Neural-network predictions for known or invented materials.

glassy Al$_{0.55}$Y$_{0.25}$Si$_{0.2}$O$_{1.6}$ by ML-r²SCAN (remark: a learned potential made the glass) → ε(0) 9.7
GeNi$_{4}$Pd$_{3}$ in Pmma by ML-r²SCAN → free-carrier plasma frequency 3.77 eV
AuMo$_{3}$ in Pm-3n by ML-GGA-PBEsol → heat of formation 0.13 eV/atom
Hf2O2Zn4P in C2 by ML-r²SCAN → bulk modulus 115 GPa
monolayer WSi2N4 on ZrSiTe by ML-r2SCAN+rVV10 with HSE06 band edges (remark: this method failed a lab check) → φ$_{Bn}$ 1.90 eV
InN$_{4}$PZn$_{2}$ in Pc, (010) surface by ML-r²SCAN → ionisation energy 5.06 eV
glassy yttrium silicon oxynitride (Y$_{0.52}$Si$_{0.48}$O$_{1.309}$N$_{0.287}$) by an ML model of a learned potential → ρ 4.09 g/cm3
glassy Si$_{0.79}$Y$_{0.13}$Ti$_{0.08}$O$_{x}$ by ML-r²SCAN (remark: a learned potential made the glass) → ε(0) 5.75
O$_{6}$Ta$_{3}$Ti in R-3, (10-11) surface, from the bulk band edges by ML-r²SCAN → ionisation energy 4.43 eV
HoRhSiSnTh in P2$_{1}$ by ML-G0W0 with spin-orbit coupling (remark: 4f levels left out) → predicted band gap 0.52 eV
C$_{3}$O$_{9}$Pr$_{2}$ in I2$_{1}$3, O vacancy by ML-r2SCAN with HSE06 band edges (remark: further charges may be stable; 4f levels left out) → (+1/0) defect level above the top of the valence band 3.24 eV
HfSi(110)/AlAs(110) by ML-r2SCAN+rVV10 with HSE06 band edges (remark: this method failed a lab check) → φ$_{Bn}$ 0.87 eV